1. Cu(111) on LaOBr(001) (matlockite structure): ML-r2SCAN+rVV10 (remark: this method failed a lab check) ideal work of separation (W_sep) 0.39 J/m²
2. AlZnPSe(11-20) (space group R3m), from the bulk band edges: ML-r²SCAN valence band maximum below the vacuum level 5.92 eV